Formula & Space group & Theory & Remark & Result \\
\hline
amorphous Si40N30H18C12 at 2.658 g/cm³ & - & ML-r²SCAN+rVV10 & a learned potential made the glass & mean bond length 1.826 Å \\
Nb3Sn2B2Rh3 & P4/mbm & ML-r2SCAN meta-GGA & - & unscreened plasma energy of free electrons 2.88 eV \\